Values estimated by a neural network for real and hypothetical materials (not first-principles results)

non-crystalline Zr₀.₄₆Bi₀.₃₅Si₀.₁₉O₁.₈₂ by ML-r2SCAN (remark: a learned potential made the glass) → static dielectric constant 20.2
non-crystalline Hf₀.₆₅Si₀.₂₈Al₀.₀₇O₁.₉₆ by ML-r2SCAN (remark: a learned potential made the glass) → static dielectric constant 12.7
non-crystalline Se₀.₃₄Ge₀.₂₈S₀.₂₄As₀.₁₄ by ML-r2SCAN (remark: a learned potential made the glass) → static dielectric constant 9.4
non-crystalline Zn₀.₈₂Ga₀.₁₆B₀.₀₂O₁.₀₉ by ML-r2SCAN (remark: a learned potential made the glass) → static dielectric constant 11.9
non-crystalline Hf–Zr–Ga–O–N (21.4 at.% Hf, 11.4 at.% Zr, 1.7 at.% Ga, 60.3 at.% O and 5.2 at.% N) by ML-r2SCAN (remark: a learned potential made the glass) → static dielectric constant 21.4
amorphous Hf92Tm8 oxide by ML-r2SCAN (remark: a learned potential made the glass) → static dielectric constant 18.9
non-crystalline silicon calcium oxynitride (Si₀.₈₇Ca₀.₁₃O₁.₅₂₈N₀.₂₂₈) by ML-r2SCAN (remark: a learned potential made the glass) → static dielectric constant 5.62
amorphous Ta80Y20 oxynitride with 24% N by ML-r2SCAN (remark: a learned potential made the glass) → static dielectric constant 22.2
non-crystalline Sn₀.₆₇Zn₀.₂₁Ga₀.₀₆Al₀.₀₆O₁.₇₃ by ML-r2SCAN (remark: a learned potential made the glass) → static dielectric constant 14.2
non-crystalline Te₀.₄₄In₀.₃Si₀.₂₆ by ML-r2SCAN (remark: a learned potential made the glass) → static dielectric constant 21.9
amorphous Ta68Sc24B8 oxide by ML-r2SCAN (remark: a learned potential made the glass) → static dielectric constant 17.6
amorphous Hf73Ti20Y7 oxide by ML-r2SCAN (remark: a learned potential made the glass) → static dielectric constant 20.8
non-crystalline B₀.₅₄N₀.₂₄C₀.₂₂ (2.096 g/cc) by ML-r2SCAN (remark: a learned potential made the glass) → static dielectric constant 8.8
non-crystalline N₀.₅₉B₀.₃₁C₀.₁ (2.972 g/cc) by ML-r2SCAN (remark: a learned potential made the glass) → static dielectric constant 7.34
non-crystalline Ti₀.₆₃Zr₀.₁₆P₀.₁₂Al₀.₀₉O₂.₀₂ by ML-r2SCAN (remark: a learned potential made the glass) → static dielectric constant 20.9
non-crystalline Ge₀.₄Se₀.₂₅Te₀.₂₂Si₀.₁₃ by ML-r2SCAN (remark: a learned potential made the glass) → static dielectric constant 18.2
non-crystalline zirconium lanthanum oxynitride (Zr₀.₉₄La₀.₀₆O₁.₄₃₃N₀.₃₅₈) by ML-r2SCAN (remark: a learned potential made the glass) → static dielectric constant 26.6
non-crystalline In₀.₄₇Sn₀.₃₆Ga₀.₁₁Zn₀.₀₆O₁.₆₅ by ML-r2SCAN (remark: a learned potential made the glass) → static dielectric constant 15.2
non-crystalline hafnium zirconium aluminum oxynitride (Hf₀.₆₇Zr₀.₂₆Al₀.₀₇O₁.₃₁N₀.₄₃₇) by ML-r2SCAN (remark: a learned potential made the glass) → static dielectric constant 22.9
amorphous Hf38Al37Si25 oxide by ML-r2SCAN (remark: a learned potential made the glass) → static dielectric constant 10.5
non-crystalline Se₀.₆₁Ge₀.₂₁Te₀.₁₈ by ML-r2SCAN (remark: a learned potential made the glass) → static dielectric constant 10.8
amorphous Al82Ga18 oxide by ML-r2SCAN (remark: a learned potential made the glass) → static dielectric constant 9.1
non-crystalline Ga₀.₄₉Hf₀.₃₄Ti₀.₁₇O₁.₇₆ by ML-r2SCAN (remark: a learned potential made the glass) → static dielectric constant 16.2
non-crystalline Ga₀.₄₂Nb₀.₄Bi₀.₁₈O₁.₉ by ML-r2SCAN (remark: a learned potential made the glass) → static dielectric constant 17.8
non-crystalline hafnium aluminum oxynitride (Hf₀.₈₈Al₀.₁₂O₁.₀₇₃N₀.₅₇₈) by ML-r2SCAN (remark: a learned potential made the glass) → static dielectric constant 22.0
amorphous Ge22Se56Te22 by ML-r2SCAN (remark: a learned potential made the glass) → static dielectric constant 11.3
amorphous Ti28Se72 by ML-r2SCAN (remark: a learned potential made the glass) → static dielectric constant 19.0
amorphous Al72Si15Zr13 oxide by ML-r2SCAN (remark: a learned potential made the glass) → static dielectric constant 9.4
non-crystalline Si₀.₅₉Zn₀.₂₁B₀.₂O₁.₆₉ by ML-r2SCAN (remark: a learned potential made the glass) → static dielectric constant 4.96
non-crystalline Se₀.₅₅Ge₀.₃₃Sb₀.₁₂ by ML-r2SCAN (remark: a learned potential made the glass) → static dielectric constant 18.8
non-crystalline silicon titanium calcium oxynitride (Si₀.₅₈Ti₀.₃₅Ca₀.₀₇O₁.₅₅₁N₀.₂₅₃) by ML-r2SCAN (remark: a learned potential made the glass) → static dielectric constant 9.6
non-crystalline Sb₀.₄₉S₀.₃₇Ge₀.₀₉Se₀.₀₅ by ML-r2SCAN (remark: a learned potential made the glass) → static dielectric constant 24.6